According to ML-DFT (r2SCAN), In3Ag3Sn2IrO18 [Cm] has a stiffness matrix element C11 of 189 GPa. At the ML-DFT (r2SCAN) level, the Ta-Fe-Cu compound TaFeCu [Amm2] shows a stiffness matrix element C11 of 301 GPa. At the ML-DFT (r2SCAN) level, Zr3Ga4CoTePt3 [Cmcm] shows a stiffness matrix element C11 of 212 GPa. At the ML-DFT (r2SCAN) level, CaScAlInCu8 [Cmmm] shows a stiffness matrix element C11 of 160 GPa. According to ML-DFT (r2SCAN), La2Ni12P7 [Pm] has a stiffness matrix element C11 of 265 GPa. According to ML-DFT (r2SCAN), the Ba-Sr-Zn-Sn compound Ba2SrZnSn2 [R-3] has a stiffness matrix element C11 of 50 GPa. At the ML-DFT (r2SCAN) level, the Co-Ir-Au-Zn compound CoIrAuZn [Pmmm] shows a stiffness matrix element C11 of 259 GPa. According to ML-DFT (r2SCAN), BaSrInSn [Amm2] has a stiffness matrix element C11 of 58 GPa. According to ML-r2SCAN+U, Sr2FeCr3O8 [P4/mmm] has a stiffness matrix element C11 of 288 GPa. According to ML-DFT (r2SCAN), NbNiAl2 [Cmcm] has a stiffness matrix element C11 of 273 GPa. According to ML-DFT (r2SCAN), zirconium indium selenide (ZrInSe) [P4/nmm] has a stiffness matrix element C11 of 132 GPa. According to ML-r2SCAN+U, Mg4GeMo7O20 [Pc] has a stiffness matrix element C11 of 302 GPa. According to ML-DFT (r2SCAN), Co4Cu12Ir4Pt12Rh5 [P4/nmm] has a stiffness matrix element C11 of 365 GPa. At the ML-DFT (r2SCAN) level, the Ti-Ir compound Ti5Ir [C2/m] shows a stiffness matrix element C11 of 226 GPa. According to ML-DFT (r2SCAN), Ba2CaRuO6 [Fm-3m] has a stiffness matrix element C11 of 211 GPa. At the ML-DFT (r2SCAN) level, the Ir-Zr-Al compound Ir2ZrAl [I4/mmm] shows a stiffness matrix element C11 of 327 GPa. At the ML-r2SCAN+rVV10 level, K2TeF6 [P21/c] shows a stiffness matrix element C11 of 30 GPa. According to ML-r2SCAN+rVV10, Cr6AsPS6 [P-6m2] has a stiffness matrix element C11 of 178 GPa. According to ML-DFT (r2SCAN), Cr3NbTe8 [R-3m] has a stiffness matrix element C11 of 67 GPa. According to ML-DFT (r2SCAN), magnesium tantalum carbide (MgTa2C3) [C2/m] has a stiffness matrix element C11 of 503 GPa. At the ML-DFT (r2SCAN) level, LiHf2MnIrRh [Pm] shows a stiffness matrix element C11 of 224 GPa. According to ML-DFT (r2SCAN), the Rh-Zn compound RhZn5 [Cmmm] has a stiffness matrix element C11 of 170 GPa. According to ML-DFT (r2SCAN), cesium magnesium hafnium fluoride (Cs2Mg3HfF12) [R-3m] has a stiffness matrix element C11 of 90 GPa. At the ML-r2SCAN+rVV10 level, CuTeSe [R3m] shows a stiffness matrix element C11 of 85 GPa.